Values estimated by a neural network

Task: estimate the ML-HSE06 + spin-orbit coupling result for GaAs0.3125P0.6875/Si0.125Ge0.875 on Ge(110) (remark: this method failed a lab check).
Answer: CBM of Si0.125Ge0.875 relative to GaAs0.3125P0.6875 -0.20 eV